Estimates, from a fitted model

Columns: ML-estimated coefficient of thermal conductivity [W/(m K)]; ML-estimated atomic volume [Å³]; ML-estimated Debye temperature [K]
Ho2O2.7S0.3 (Ia-3) 5.5 15.26 385
Ba3 O7 Zr2 2.33 16.07 456
Nb6W2O21 2.14 13.39 433
Co0.7Rh0.3P3 19.2 14.69 608
Ag1 In1 Se2 Sr2 Te2 0.59 29.6 191
Br3 Na1 Rb2 1.19 35.9 154
Dy3Cr2O7 3.58 11.95 472
Mg1 Sb1 2.90 27.2 248
Ba3Er2Se6 1.06 30.6 203
K0.8Dy0.2GaSe2O6 1.87 14.93 308
Ca1 H4 O1 Se6 0.94 18.92 195
F2 O1 Sr2 3.90 16.81 379
Hf0.15Zr0.85C 29.0 13.07 674
Bi1 Mn1 O1 Se1 1.79 19.44 185
Ba1 Pt4 20.4 19.36 224
Zn0.91Be0.09Se 5.6 22.1 282
Mg2Ge0.33Si0.67 3.98 21.4 535
H1 In1 S9 Se5 Si6 1.46 25.1 203
Ga1 Na1 S2 3.50 22.3 265
Ca3TiAs5 3.36 22.4 302
F6 Na2 Sn1 3.46 14.23 306
I1 O4 Ta1 2.60 15.05 283
Cl2CuSSb 0.95 22.1 228
Ba1 In2 2.73 33.3 193